Machine-learning estimates, not calculations

| Formula | Method | Remark | Work of separation [J/m²] |
|---|---|---|---|
| tetragonal Mo3B2 (201)/cubic TiNiSn (100) | surrogate r2SCAN+rVV10 | this method failed a lab check: work of separation | 3.57 |
| AlB2-type YbSi2 (10-11)/cubic LaPt2 (110) | surrogate r2SCAN+rVV10 | - | 2.57 |
| L12 ThRh3 (111)/spinel ZnCr2O4 (111) | surrogate r2SCAN+rVV10 | this method failed a lab check: work of separation | 2.68 |
| face-centered cubic Ag (110)/orthorhombic Rb2S3 (110) | surrogate r2SCAN+rVV10 | this method failed a lab check: work of separation | 0.55 |
| cubic ErSb (100)/cubic LaCd (110) | surrogate r2SCAN+rVV10 | - | 1.44 |
| rhombohedral NaScO2 (10-14)/rhombohedral CuInO2 (01-12) | surrogate r2SCAN+rVV10 | - | 1.35 |
| tetragonal InBi (102)/face-centered cubic Ni (100) | surrogate r2SCAN+rVV10 | - | 2.3 |
| Pm-3n Nb3Sn(110) on Fd-3m ZrW2(110) | surrogate r2SCAN+rVV10 | - | 6.75 |
| β-Ta2N (10-10)/tetragonal Ni2B (110) | surrogate r2SCAN+rVV10 | - | 4.61 |
| P21/m Ir4Si5(100) on Pm-3m FeRh(111) | surrogate r2SCAN+rVV10 | - | 3.61 |
| P63/mmc Dy(10-10) on Pm-3m ScPt(110) | surrogate r2SCAN+rVV10 | - | 2.48 |
| R-3m Sr2NI(0001) on Fm-3m Tl2PtCl6(111) | surrogate r2SCAN+rVV10 | - | 0.18 |